Calculated results with some random noise added

ordered ferroelectric HZO in No. 7, C_i migration, doubly negative by approximate DFT-r2SCAN → E_m along [1 0 0] 0.9 eV
tetragonal strontium titanate in No. 140, vacancy-assisted diffusion of substitutional Cl on O sites, triply positive by approximate DFT-HSE06 (remark: The guest and the vacancy have formal charges of one sign, so they may repel, and be kept together only by the definition) → 3D migration barrier 0.31 eV
zinc-blende ZnS in No. 216, vacancy-assisted diffusion of substitutional Ni on Zn sites, doubly negative, unpaired electrons: 2 by approximate DFT-r2SCAN → 3D migration barrier 1.47 eV
indium phosphide (InP), Al_i migration, singly positive by approximate DFT-r2SCAN → 3D migration barrier 0.62 eV
cadmium telluride (CdTe), F_i migration, singly negative by approximate DFT-r2SCAN → 3D migration barrier 1.04 eV
rhodium (Rh), vacancy-assisted diffusion of substitutional Si on Rh sites by approximate DFT-r2SCAN → 3D migration barrier 1.64 eV
aluminum nitride (AlN), O_i migration, net charge 0 by approximate DFT-HSE06 → 3D migration barrier 1.91 eV
orthorhombic yttrium fluoride in No. 62, Ag_i migration, net charge 0, unpaired electrons: 1 by approximate DFT-r2SCAN → E_m along [0 1 0] 1.02 eV